Please note that all values here are machine-learned estimates of the indicated method's results, not actual calculations or measurements. Some random noise has been added.

Entry for the first-neighbour pair formed by a single W interstitial and Na on the La sublattice in La2O3 (P-3m1): ML-predicted HSE06 pairing energy (isolated neutral defects minus neutral pair, positive if bound) = 6.0 eV.
ML-predicted r2SCAN | Be at a site normally held by Ge at the interface of Ge(111) with an overlayer of Ni3Si (remark: an idealized interface) | dopant segregation energy | -1.0 eV
When Se substituting for Si where Pt3In meets Si(110) (remark: an idealized interface) is treated with ML-predicted r2SCAN, the bulk-to-interface transfer energy (dopant energy at the best interface site minus that in the semiconductor) is -1.8 eV.
The ML-predicted r2SCAN+rVV10 number for the interfacial work of separation of Sc2O3(110) (bixbyite structure) covered first with 1.1e15 atoms/cm² of F and then with Ag(001) (remark: this method failed a lab check: a work of adhesion's change between two substrates) is about 1.51 J/m².
[ML-predicted r2SCAN] The segregation energy per atom (most stable interface position minus a position inside the semiconductor) for substitutional S at the Ge(110) face beneath a layer of V (remark: an idealized interface) is -4.0 eV.
Modelling a pair of adjacent defects in SiGe comprising Sn occupying one Si site and a single Zn interstitial (remark: all defects neutral) with ML-predicted HSE06, one finds that the binding energy is -0.15 eV.
With ML-predicted r2SCAN+rVV10, the work of adhesion (energy per area to part the interface into relaxed surfaces, leaving the impurity where the energy is lower) for the TiAl(101)/polar orthorhombic hafnia-type ZrO2(210) interface after the addition of O at a dose of 1.2e15 cm^-2 (remark: this method failed a lab check: a work of adhesion's change between two substrates) is about 1.3 J/m².
System: one Mo atom in an interstitial position at the interface of Si(110) with an overlayer of WNi4 (relaxed from COD 1523560) (remark: an idealized interface); functional: ML-predicted r2SCAN; segregation energy (final minus initial energy as the dopant leaves the semiconductor interior for the best interface site): -2.3 eV.
Using ML-predicted r2SCAN, we find that the relaxed separation work (lower of the values for leaving the impurity on the film or on the substrate) for the Ag(111)/baddeleyite-type HfO2(111) interface after the addition of F at a dose of 1.0e15 cm^-2 (remark: not checked against measurements) is about 1.5 J/m².
The ML-predicted r2SCAN prediction for the work of separation (relaxed, with the impurity staying on whichever surface gives the lower energy) of the Cr(110)/baddeleyite-type ZrO2(111) junction incorporating 4.0e14 H atoms per square centimetre (remark: not checked against measurements) is 1.7 J/m².
We report the ML-predicted r2SCAN work of adhesion (energy per area to part the interface into relaxed surfaces, leaving the impurity where the energy is lower) for Cu(111) deposited over C impurities at 1.4e15 cm⁻² on HfGeO4(001) (scheelite structure) (remark: not checked against measurements) as 0.2 J/m2.
For the interfacial work of separation (both surfaces relaxed, impurity retained by the one that binds it more strongly) of Sb(0001) bonded to MoO2(010) (tugarinovite structure) with 1.2e15 atoms/cm² of Cl in between (remark: this method has passed no lab check, and failed one on pairs that react), ML-predicted r2SCAN+rVV10 yields 0.8 J/m2.
